Values estimated by a neural network for possibly hypothetical materials (not simulated directly)

## Cr2AlSb in P63/mmc
ML-r²SCAN results
lattice vibrational free energy at 100 K: 31.3 meV per atom

## ZnGa4P4S in R3m
ML-r2SCAN+rVV10 results
hole effective mass in the ab plane: 0.40 m_e

## La5CdSe4 in I4/m
ML-r2SCAN+rVV10 results
universal anisotropy: 1.88

## ZnH2S2 in C2/m
ML-r2SCAN+rVV10 shifted to the HSE06 gap results
estimated blueshift of the absorption onset from the bandgap: 0.165 eV

## Ag12AlY3 in P4/mmm
ML-r²SCAN results
estimated electronic band gap Eg with SOC included: 0.00 eV

## Cr3GeB4 in P-43m
ML-r²SCAN results
real part of the dielectric constant at a wavelength of 633 nm: 3.6

## TaNiPt in Ama2
ML-r²SCAN results
minimum unscreened ħω_p over polarizations: 3.28 eV

## Fe4NiGa3 in P4/mmm
ML-r²SCAN results
daylight transmittance of a 10 nm film: 26.7 %